formula; symmetry; system; functional; remark; result
hexagonal tungsten disulphide; P6_3/mmc; N atom occupying a S lattice site; ML-HSE06 hybrid DFT; further charges may be stable; transition level above valence band (+1/0) 0.01 eV
trigonal Sc2Te2S; P-3m1; temperature: 300; ML-r²SCAN+rVV10; -; mean lattice thermal conductivity with one isotope of each element at 300 K by the Boltzmann equation in r2SCAN 4.6 W/(m K)
MgS0.375Se0.3125Te0.3125/ZnSeTe (Te content 62.5%) heterojunction, (001) orientation, at the in-plane lattice constant of InP; -; -; ML-HSE06 + SOC; this method failed a lab check; electron barrier from the first layer into the second -0.17 eV
amorphous SiAsSbTe (atomic ratio Si:As:Sb:Te = 12:33:19:36); -; -; ML-HSE06 hybrid DFT; a learned potential made the glass; estimated gap without tail states 1.43 eV
tetragonal ZnRuBi; I4/mmm; -; ML-r2SCAN meta-GGA; -; formation energy 0.06 eV per atom
monoclinic Ca2Zr4Bi3O3; P2_1/m; -; ML-r2SCAN meta-GGA; -; formation energy -1.81 eV per atom
monoclinic Cd3Se2S; Cc; Cl atom occupying a Se lattice site; an ML model of the study of a defect (r²SCAN+rVV10, against HSE06's band edges, with one trapped carrier's self-interaction removed); further charges may be stable; defect's formation energy in mid-gap, under the growth that favours it -0.16 eV
amorphous GaN (atomic ratio Ga:N = 26:74, density 2.279 g/cm³); -; -; ML-r²SCAN+rVV10; a learned potential made the glass; Young's modulus 124 GPa